ML-r2SCAN meta-GGA predicts that CaInZn₄Al₄Cr₄ (No. 31) has a bulk modulus B0 of 79 GPa.
ML-r2SCAN meta-GGA gives crystalline Nb₃ScC₄/amorphous HfO₂, with 7 interfacial O atoms per nm² (remark: a learned potential made the glass; this method failed a lab check) a gate electrode EWF of 3.90 eV.